Estimates for ideal, clean interfaces

With surrogate r2SCAN+rVV10, we obtain for ScAuSn (100) [F-43m] covered by LaTe (100) [Fm-3m] (remark: this method failed a lab check: work of separation) a work of separation of 1.58 J/m². With surrogate r2SCAN+rVV10, we obtain for TiSb2 (110) [I4/mcm] covered by NbPd3 (001) [I4/mmm] a work of separation of 3.09 J/m². With surrogate r2SCAN+rVV10, we obtain for the CaCO3 (10−14)/Sn (100) interface (remark: this method failed a lab check: a work of adhesion's change between two substrates) a work of separation of 0.35 J/m². With surrogate r2SCAN+rVV10, we obtain for Fd-3m Lu2Sn2O7(110) on Fm-3m Rb2PtCl6(110) a work of separation of 0.4 J/m². With surrogate r2SCAN+rVV10, we obtain for Ta3N5 (001) [Cmcm] covered by ScAlN2 (010) [Pmc21] [wurtzite (10-10)] a work of separation of 3.06 J/m². Calculations on GaPO4 (0001) [P3121] covered by SrMg2Sb2 (0001) [P-3m1] with surrogate r2SCAN+rVV10 yield a work of separation of 2.34 J/m². Calculations on Mo3B2 (201) [P4/mbm] covered by TiSe2 (0001) [P-3m1] with surrogate r2SCAN+rVV10 yield a work of separation of 1.35 J/m². With surrogate r2SCAN+rVV10, we obtain for Fd-3m ZrMo2(111) on P-3m1 SnS2(0001) (remark: this method failed a lab check: work of separation) a work of separation of 3.64 J/m². Calculations on HoHg (111) [Pm-3m] covered by Ti2InN (0001) [P63/mmc] with surrogate r2SCAN+rVV10 yield a work of separation of 3.16 J/m². With surrogate r2SCAN+rVV10, we obtain for ZnAl2Te4 (100) [I-4] covered by Co2MnAl (110) [Fm-3m] (remark: this method failed a lab check: work of separation) a work of separation of 1.15 J/m². Calculations on BaCu2Se2 (100) [Pnma] covered by Mo2N (001) [I41/amd] with surrogate r2SCAN+rVV10 (remark: this method failed a lab check: work of separation) yield a work of separation of 2.15 J/m². With surrogate r2SCAN+rVV10, we obtain for Li3Sb (111) [Fm-3m] covered by InSb (111)A [F-43m] a work of separation of 1.09 J/m². With surrogate r2SCAN+rVV10, we obtain for Cmcm ZrGe2(010) on Im-3m Ir3Ge7(100) a work of separation of 2.68 J/m². Calculations on Pnnm NiSb2(010) on P4/mmm FePd(101) with surrogate r2SCAN+rVV10 yield a work of separation of 2.02 J/m². With surrogate r2SCAN+rVV10, we obtain for MgAl2Se4 (0001) [R-3m] covered by InSe (0001) [P-6m2] a work of separation of 0.25 J/m². Calculations on P6/mmm NbAu2(10-10) on P63/mmc Os(10-11) with surrogate r2SCAN+rVV10 yield a work of separation of 5.79 J/m².